Compound & Space group & Case & Theory & Remark & Result \\
\hline
AlTcB$_{2}$Ir$_{8}$Pt$_{2}$ & P4mm & - & ML-DFT (r2SCAN) & - & reflectance (550 nm) 66 % \\
Mn2CrPt9 & P4/mmm & - & ML-DFT (r2SCAN) & - & spin polarisation of current 10 % \\
MgAl$_{3}$Co$_{2}$Te$_{7}$ (magnesium aluminum cobalt telluride) & C2/m & at a temperature of 300 K & ML-DFT (r2SCAN) & - & isochoric heat capacity 1.4 MJ/(m³ K) \\
Eu$_{5}$Tc$_{2}$O$_{12}$ (europium technetium oxide) & Fmm2 & - & ML-DFT (r2SCAN) & - & resistivity times mean free path along best axis 76 ×10⁻¹⁶ Ω m² \\
Cs4CoTiO6 & C2/m & - & ML-r²SCAN+U & - & magnetisation 0.00 T \\
Pd2Ni3Ag2 & C2/m & - & ML-DFT (r2SCAN) & - & interband ε2 (0.5 eV) 89 \\
monoclinic Sr$_{2}$Ru$_{3}$O$_{10}$(10$\bar{1}$) on cubic AlAs(110) & - & - & ML-r²SCAN+rVV10 & - & interface dipole 0.6 eV \\
Ca$_{3}$FeSi$_{12}$ (calcium iron silicide) & P4/mmm & - & ML-DFT (r2SCAN) & - & density 3.0 g/cm³ \\
Ba(BH$_{4}$)$_{2}$ & P4$_{2}$nm & - & ML-DFT (r2SCAN) & - & hole mass (along c) 2.0 m_e \\
fcc Cu(111) on a CaFe2O4-type SrY$_{2}$O$_{4}$(100) substrate & - & - & ML-r²SCAN+rVV10 with HSE06 band edges & this method failed a lab check & hole barrier 2.5 eV \\
ZnGa$_{3}$Al$_{2}$As$_{6}$ (zinc gallium aluminum arsenide) & P$\bar{4}$m2 & - & ML-DFT (r2SCAN) & - & density 4.7 g/cm³ \\
La$_{4}$BPTe$_{2}$ & P2/m & - & ML-r²SCAN+rVV10 & - & unscreened plasma energy of free electrons 1.6 eV \\
MgNiAl intermetallic & P$\bar{6}$2m & - & ML-DFT (r2SCAN) & - & least unscreened plasma energy over polarisations 4.6 eV \\
Ca2RhZnC & Pmmn & - & ML-DFT (r2SCAN) & - & interband ε2 (0.5 eV) 21 \\
ScHfZn$_{3}$ intermetallic & R$\bar{3}$m & - & ML-DFT (r2SCAN) & - & interband ε2 (2 eV) 13 \\
AgInTiO4 & I-4 & - & ML-r²SCAN shifted to the HSE06 gap & - & birefringence at 589 nm 0.04 \\
Pa$_{8}$TeI$_{3}$O$_{8}$ & Pmmn & - & ML-DFT (r2SCAN) & - & cohesive energy 6.5 eV/atom \\
Na4ScAsO6 & C2 & - & ML-DFT (r2SCAN) & - & cohesive energy with spin-orbit coupling 4.5 eV/atom \\
LaGd$_{2}$ScO$_{6}$ (lanthanum gadolinium scandium oxide) & P2/c & - & ML-DFT (r2SCAN) & - & magnetisation 0.00 T \\
MnRu$_{2}$Ga$_{2}$Ge (manganese ruthenium gallium germanide) & Cmmm & - & ML-DFT (r2SCAN) & - & states at the Fermi level 0.30 per eV per atom \\
SrLaPaTe$_{3}$ (strontium lanthanum protactinium telluride) & Cmcm & - & ML-r²SCAN+rVV10 & - & volume 34 Å³/atom \\
Sn$_{2}$UO$_{2}$(PO$_{4}$)$_{2}$ & P$\bar{1}$ & at a temperature of 300 K & ML-DFT (r2SCAN) & - & median speed (heat carriers) 1.9 km/s \\
Ni$_{2}$PtAu intermetallic & P4/nmm & - & ML-DFT (r2SCAN) & - & states at Fermi level with spin-orbit coupling 0.9 per eV per atom \\
La$_{4}$Ni$_{3}$Ru intermetallic & Pmm2 & - & ML-DFT (r2SCAN) & - & lowest plasma frequency 2.6 eV \\
CaNbCr$_{2}$O$_{6}$ (calcium niobium chromium oxide) & Pmn2$_{1}$ & - & ML-r²SCAN+U & - & minimum lattice thermal conductivity 1.9 W/(m K) \\
CoGeIrO6 & P-31c & - & ML-r²SCAN+U shifted to the HSE06 gap & - & birefringence at long wavelengths 0.3 \\
Cs2NaGaP2 & Ibam & - & ML-r²SCAN+rVV10 & - & estimated gap slope with log volume 0.1 eV \\
SrBi$_{3}$LiTe$_{6}$ (strontium bismuth lithium telluride) & Pmc2$_{1}$ & at a temperature of 300 K & ML-DFT (r2SCAN) & - & median free path (heat carriers) 9 nm \\
Sr$_{6}$ThInP$_{2}$ (strontium thorium indium phosphide) & P$\bar{1}$ & - & ML-r²SCAN+rVV10 & - & vibrational free energy (1000 K) -512 meV/atom \\
Mg3HgSe4 & I-42m & - & ML-hybrid DFT (HSE06) & - & reflectance below the gap 0.15 \\
Au$_{3}$CoSb$_{8}$ (gold cobalt antimonide) & R$\bar{3}$ & - & ML-DFT (r2SCAN) & - & resistivity times mean free path along best axis 22 ×10⁻¹⁶ Ω m² \\
TbSn4PdRh2 & P-31m & - & ML-DFT (r2SCAN) & - & longitudinal sound speed 4.2 km/s \\